| crystal | symmetry | method | static relative permittivity |
|---|---|---|---|
| Ti₂Al₂Cu₄O₁₁ | C2 | ML-r2SCAN | 21.5 |
| SiBAsN₄ | R3 | ML-r2SCAN | 6.7 |